# Approximate values from a learned model for materials that may not exist

ML-r2SCAN+U gives MnCrTeO₆ in P2₁2₁2, no. 18 an optical dielectric constant of 5.34. ML-r2SCAN predicts that Mg₂OS in Pmmn, no. 59 has an optical dielectric constant of 4.21. ML-HSE06 predicts that Rb4Ba3F10 in Cmce has an optical dielectric constant of 2.05. ML-r2SCAN gives Ca4Sc2CdO8 in Pnnm an optical dielectric constant of 3.89. ML-r2SCAN and r2SCAN+rVV10 gives MoO₂(OH)₂ in Cmce, no. 64 an optical dielectric constant of 3.59. ML-r2SCANh predicts that SiMo₂O₆ in R3m, no. 160 has an optical dielectric constant of 5.59. ML-HSE06 gives Pb2V2O5(SeO3)2 in P-1 an optical dielectric constant of 4.40. ML-r2SCAN predicts that Ta2NiRuSn2 in I-42d has an optical dielectric constant of 21.1. ML-HSE06 gives BaCa₂SbN in P4/mmm, no. 123 an optical dielectric constant of 8.5. ML-r2SCAN gives Cs2KLaMg3AlSb5 in P-1 an electronic dielectric permittivity ε_el (r2SCAN meta-GGA) of 7.66. ML-HSE06 gives Ca₂NbVO₆ in P2₁/c, no. 14 an optical dielectric constant of 4.80. ML-r2SCAN predicts that Ag8Cr3O12I2 in P63/m has an optical dielectric constant of 5.72.